Within ML-r2SCAN + SOC, Na2Hg3Sn2S8 in P-1 is found to have a spin splitting of the conduction band of 0.0 meV.